Estimates for ideal, clean interfaces

Crystal  Method  Remark  Ideal work of separation [J/m2]
I4/mmm MoSi2(101) on Pmc21 InGaN2(010) [wurtzite (10-10)]  estimated r2SCAN+rVV10  this method failed a lab check: work of separation  2.5
Fd-3m Si(110) on P63mc ZnO(11-20)  estimated r2SCAN+rVV10  -  2.3
Fm-3m CaSe(100) on Pnnm RuSb2(101)  estimated r2SCAN+rVV10  -  0.7
face-centered cubic Pt(100) grown on tetragonal MnIr(112)  estimated r2SCAN+rVV10  -  4.8
Fm-3m LaS(100) on P-3m1 SrZn2P2(0001)  estimated r2SCAN+rVV10  this method failed a lab check: work of separation  1
tetragonal Ti3Ge(110) grown on face-centered cubic Au(111)  estimated r2SCAN+rVV10  -  3.1
tetragonal FePd(101) grown on rhombohedral CuRhO2(11-20)  estimated r2SCAN+rVV10  this method failed a lab check: work of separation  2.6
hexagonal Co(10-11) grown on orthorhombic YGe(111)  estimated r2SCAN+rVV10  -  2.9